Output of a DFT surrogate for materials that may not exist (not simulated directly)

At the ML-r²SCAN+rVV10 with HSE06 band edges level, cubic K2O(111) deposited on cubic Si(100), coincidence cell 2 shows a valence band step from Si to K2O of -0.34 eV. At the ML-r²SCAN+rVV10 with HSE06 band edges level, tetragonal BiOBr(001) deposited on orthorhombic SrHfO3(001) shows a valence band step from SrHfO3 to BiOBr of -0.77 eV. According to ML-r²SCAN+rVV10 with HSE06 band edges, orthorhombic InVO4(011) deposited on tetragonal AlGaAs2(112) [zincblende (110)] has a valence band step from AlGaAs2 to InVO4 of -3.17 eV. At the ML-r²SCAN+rVV10 with HSE06 band edges level, orthorhombic CoAsS(010) deposited on tetragonal PbF4(001) shows a valence band step from PbF4 to CoAsS of 2.91 eV. At the ML-r²SCAN+rVV10 with HSE06 band edges level, P-3m1 Mg3Sb2(0001) on P-43m Cu3TaS4(100) shows a valence band step from Cu3TaS4 to Mg3Sb2 of 2.36 eV. At the ML-r²SCAN+rVV10 with HSE06 band edges level, rhombohedral NaHoS2(10-14) deposited on tetragonal InGaAs2(100) [zincblende (110)] (remark: 4f levels left out) shows a valence band step from InGaAs2 to NaHoS2 of -1.78 eV. At the ML-r²SCAN+rVV10 with HSE06 band edges level, tetragonal SnF4(001) deposited on tetragonal La2O2Te(102) shows a valence band step from La2O2Te to SnF4 of -5.53 eV. At the ML-r²SCAN+rVV10 with HSE06 band edges level, rhombohedral NaInS2(10-14) deposited on orthorhombic GeSe(001) shows a valence band step from GeSe to NaInS2 of -1.53 eV.